# Estimates from a network trained on simulations for materials that may not exist

## LaRhGa11 (C2/m)
ML-r2SCAN+rVV10 results
formation energy: -0.3 eV per atom

## Li4Mn3V2Sn3O12 (P2_1/c)
ML-r2SCAN+U results
formation energy: -2.0 eV per atom

## Tl4Mg3(AsF6)F9 (P21/m)
ML-r2SCAN+U results
formation energy: -2.9 eV per atom

## yttrium borate (P6_3/m)
ML-DFT (r2SCAN) results
formation energy: -3.3 eV per atom